Machine-learning estimates, not calculations

* 4H-SiC, Ge_Si-In_C complex: estimated HSE06 defect-pair binding energy for Ge_Si(0) + In_C(+1) → Ge_Si–In_C(+1) 0.1 eV
* HfO2 (P21/c), migration of interstitial C, monoclinic, charge +2: ML-predicted r2SCAN migration energy 1.44 eV